Machine-learning estimates for materials that may not exist (not simulated directly).

Calculations on Sr–Si–Ti–O–N glass (15.6 at.% Sr, 14.4 at.% Si, 9 at.% Ti, 57.9 at.% O and 3 at.% N) with ML-r2SCAN (remark: a learned potential made the glass) yield an energy of formation of -3.09 eV/atom.
With ML-r2SCAN+D3, we obtain for amorphous Ge32Si15Te31Se22 (remark: a learned potential made the glass) an energy of formation of -0.04 eV/atom.
With ML-r2SCAN, we obtain for Y–Al–La–Si–O glass (22 at.% Y, 10.6 at.% Al, 3.5 at.% La, 3.1 at.% Si and 60.6 at.% O) (remark: a learned potential made the glass) an energy of formation of -3.47 eV/atom.
Calculations on Y–Si–Al–O–N glass (22 at.% Y, 14.8 at.% Si, 3.2 at.% Al, 45.7 at.% O and 14.4 at.% N) with ML-r2SCAN (remark: a learned potential made the glass) yield an energy of formation of -2.95 eV/atom.